Predictions of a model fitted to DFT (not simulated directly).

Calculations on Lu on a-HfO2 with ML-r²SCAN (remark: a learned potential made the glass) yield a work of separation with slabs frozen at the interface geometry of 4.46 J/m^2.
With ML-r²SCAN, we obtain for Pb3Lu on a-HfO2 (remark: a learned potential made the glass) a work of separation with slabs frozen at the interface geometry of 1.49 J/m^2.
Calculations on crystalline Mo3HfN4 on amorphous SiO2 with ML-r²SCAN (remark: a learned potential made the glass) yield a work of separation with slabs frozen at the interface geometry of 1.08 J/m^2.
With ML-r²SCAN, we obtain for Pt3Zr on amorphous ZrO2 (remark: a learned potential made the glass) a work of separation with slabs frozen at the interface geometry of 2.32 J/m^2.
Calculations on crystalline VWN2 on a-Al2O3 with ML-r²SCAN (remark: a learned potential made the glass) yield a work of separation with slabs frozen at the interface geometry of 1.59 J/m^2.
With ML-r²SCAN, we obtain for Zr3Pb on a-SiO2 (remark: a learned potential made the glass) a work of separation with slabs frozen at the interface geometry of 0.99 J/m^2.
With ML-r²SCAN, we obtain for largely disordered Au3Sr on a-ZrO2 (remark: a learned potential made the glass) a work of separation with slabs frozen at the interface geometry of 1.89 J/m^2.
Calculations on AuTl3 on a-ZrO2 with ML-r²SCAN (remark: a learned potential made the glass) yield a work of separation with slabs frozen at the interface geometry of 0.31 J/m^2.
Calculations on largely disordered Zn3Ir on amorphous Al2O3 with ML-r²SCAN (remark: a learned potential made the glass) yield a work of separation with slabs frozen at the interface geometry of 1.42 J/m^2.
Calculations on crystalline Mo3Ti on amorphous ZrO2 with ML-r²SCAN (remark: a learned potential made the glass) yield a work of separation with slabs frozen at the interface geometry of 3.19 J/m^2.
With ML-r²SCAN, we obtain for NbTi on amorphous HfO2 with 7 O/nm² between them (remark: a learned potential made the glass) a work of separation with slabs frozen at the interface geometry of 3.28 J/m^2.
Calculations on IrLa on amorphous Al2O3 with ML-r²SCAN (remark: a learned potential made the glass) yield a work of separation with slabs frozen at the interface geometry of 2.25 J/m^2.
Calculations on crystalline AlMo on a-HfO2 with ML-r²SCAN (remark: a learned potential made the glass) yield a work of separation with slabs frozen at the interface geometry of 2.43 J/m^2.
Calculations on Re3Hf on amorphous SiO2 with ML-r²SCAN (remark: a learned potential made the glass) yield a work of separation with slabs frozen at the interface geometry of 2.36 J/m^2.
With ML-r²SCAN, we obtain for largely disordered LaZr on amorphous Al2O3 (remark: a learned potential made the glass) a work of separation with slabs frozen at the interface geometry of 3.68 J/m^2.
Calculations on crystalline Ir3Zn on a-Al2O3 with ML-r²SCAN (remark: a learned potential made the glass) yield a work of separation with slabs frozen at the interface geometry of 1.26 J/m^2.